{"formula": "ZnCaTeS", "sg": "P3m1", "xc": "ML-DD-r2SCANH with spin-orbit coupling", "estimated band gap [eV]": 2.83}
{"formula": "CaPdAl2", "sg": "Cmcm", "case": "(112) surface", "xc": "ML-r²SCAN", "work function [eV]": 3.76}